Estimates, from a fitted model

ML-estimated band gap [eV]
La3AsSe5Br2 2.04
CaCoRu2O3F7 1.49
CsZn4Al5S12 (cesium zinc aluminum sulfide) 3.93
TlAg5Se3 (thallium silver selenide) 0.55
Ge0.56TePb0.44 0.47
CsLiZnSe2 (cesium lithium zinc selenide) 3.17
CuC0.95Si0.05SN (R3m) 3.82
RbCeSeO 2.45
InN0.92S0.08 1.19
Sr3Li2(SnS4)2 2.75
TeI1.2Cl0.8 1.59
Bi2Te0.24O2.76 2.27
CdO0.9F0.1 2.72
Ba2PdSi3 (barium palladium silicide) (Fddd) 0.36
NaLu3Nb3Cr3O17 2.52
Ag2HfF2(SeO3)2 3.20
Ag1.95Rb0.05TeSe3 1.25
Cu0.95Cd0.05SiH2O4 3.79
Mn0.1Cd0.9S (manganese cadmium sulfide) 2.56
RbK7(MnO3)2 2.23
CuGa0.5Y0.5S2 (copper gallium yttrium sulfide) 2.46
K3VS3.73Se0.27 (P-43m) 2.05
Ga1.6As0.4S3 2.87
Zn0.996In0.004O (zinc indium oxide) 3.27